Surrogate-model predictions

The first-neighbour pair formed by interstitial Na and one S atom in place of a host C atom in diamond was studied in ML-predicted HSE06, where its complex binding energy, S_C(+1) + Na_i(+1) → S_C–Na_i(+2) equals -0.73 eV.